Hf3MnSc3Zn2 in Cc; ML-r2SCAN; C11: 138 GPa
Ga6Rh6Ru4Si9 in P3m1; ML-r2SCAN; Debye sound velocity v_D: 3.6 km s⁻¹